Rough figures, taken from calculations and perturbed at random

* alpha-quartz SiO2 (P3221), Zr-on-Si substitution next to Al at a site normally held by Si: approximate HSE06 binding energy (positive if they attract) (Al_Si(-1) + Zr_Si(0) → Al_Si–Zr_Si(-1)) 0.12 eV
* BN, Co on interstitial sites with charge 0, hexagonal, unpaired electrons: 1: approximate r2SCAN long-range migration barrier (within the (0 0 1) plane) 0.34 eV
* cubic Sc2O3 (Ia-3), one F atom in place of a host O atom directly beside a vacancy left by a missing Sc atom: approximate HSE06 (remark: the host may rearrange around F_O–v_Sc(+2); the host may rearrange around v_Sc(+1)) binding energy (attraction positive) for F_O(+1) + v_Sc(+1) → F_O–v_Sc(+2) 0.35 eV
* monoclinic HfO2, Nb at a site normally held by Hf with Sr on the Hf sublattice as its nearest neighbour: approximate HSE06 (remark: the host may rearrange around Nb_Hf–Sr_Hf(+1)) thermodynamic +1/-1 level above the valence band 0.77 eV
* zinc-blende ZnSe, N_Se-V_Zn pair: approximate HSE06 (remark: N_Se–v_Zn can rearrange into a lower defect) binding energy for N_Se(-1) + v_Zn(-1) → N_Se–v_Zn(-2) 0.07 eV
* diamond cubic Si, C on Si's site next to Zn on Si's site: approximate HSE06 0/-1 thermodynamic level (from VBM) 0.13 eV
* β-Ga2O3, Fe_Ga-Hf_Ga pair: approximate HSE06 reaction energy gain for Fe_Ga(0) + Hf_Ga(+1) → Fe_Ga–Hf_Ga(+1) 0.15 eV
* wurtzite AlN (P63mc), C substituting for N next to Zr at a site normally held by Al: approximate HSE06 thermodynamic charge transition level (0/-1) from the valence band 5.13 eV
* 4H-SiC, single S atom replacing C adjacent to the N_C substitutional defect: approximate HSE06 binding energy, neutral complex from neutral partners 0.27 eV
* C (Fd-3m), N on the C site next to a Si_C substitution: approximate HSE06 transition level above valence band (+1/0) 2.83 eV
* sinoite (Si2N2O), boron on the silicon site next to substitutional boron on the silicon sublattice: approximate HSE06 (remark: the host may rearrange around B_Si–B_Si(0)) pair binding energy (B_Si(0) + B_Si(0) → B_Si–B_Si(0)) 1.69 eV
* Hf0.5Zr0.5O2 in hafnia's polar orthorhombic form, with Hf and Zr in alternate (001) planes, substitutional W on the Hf sublattice beside a N_O substitution: approximate HSE06 (remark: a level of N_O–W_Hf may be missing) 0/-1 level relative to the VBM 4.3 eV
* rhombohedral LaAlO3, Mg in place of one Al atom paired with a N atom occupying an O site: approximate HSE06 binding energy (attraction positive) for Mg_Al(-1) + N_O(+4) → Mg_Al–N_O(+3) 1.43 eV
* zinc-blende GaAs (F-43m), nearest-neighbor pair of a V_Ga vacancy and a carbon atom occupying an arsenic site: approximate HSE06 (remark: C_As–v_Ga(0) can rearrange into a lower defect; the host may rearrange around C_As–v_Ga(0); C_As–v_Ga can rearrange into a lower defect) location of ε(0/-1) above the valence band edge 0.34 eV
* monoclinic ZrO2, Hf on Zr's site next to La on Zr's site: approximate HSE06 (remark: the host may rearrange around Hf_Zr–La_Zr(+1)) +1/0 ionization level above the VBM 0.33 eV
* quartz-type GeO2, vacancy on the Ge site: approximate HSE06 (remark: v_Ge(-4) may not be converged; v_Ge can rearrange into a lower defect) transition level above valence band (-2/-4) 4.39 eV